ML-r²SCAN gives the (10-10) facet of V4GePN2 (No. 187) a surface energy of 1.48 J/m².

ML-r2SCAN+rVV10 with HSE06 band edges gives orthorhombic RuSb2 (010) on a hexagonal MoTe2 (0001) substrate a valence offset (film less substrate) of 0.01 eV.

ML-r²SCAN predicts that SnPdRuMg (No. 216) has a shear modulus of 58 GPa.

ML-r²SCAN gives Sc2MgTe4 (No. 62) (remark: without LO-TO splitting) a top optical phonon of 294 cm⁻¹.

ML-GGA-PBEsol predicts that Mg3As (No. 221) has a resistivity at 300 K of 16.7 μΩ cm.

ML-r2SCAN+rVV10 predicts that W9S16 (No. 45) has an energy of formation of -0.81 eV per atom.

ML-r²SCAN predicts that amorphous SiO2/HfO2 with an oxide layer of 50% Po and 50% Th (remark: a learned potential made the glass; this method failed a lab check; the HfO2 is largely crystalline) has a threshold shift of -0.785 V.

ML-r²SCAN gives a dilute Ge solute in Ru (P63/mmc) a heat of solution from its element of 0.22 eV.